Surrogate-model predictions

{"formula": "NbB₂(101̄1)/Al(100)", "xc": "ML-predicted r2SCAN+rVV10", "work per unit area to separate the interface into two free surfaces [J/m2]": 2.4}
{"formula": "CaAg(111)/CuRhO₂(101̄1)", "xc": "ML-predicted r2SCAN+rVV10", "remark": "this method failed a lab check: work of separation", "work per unit area to separate the interface into two free surfaces [J/m2]": 3.1}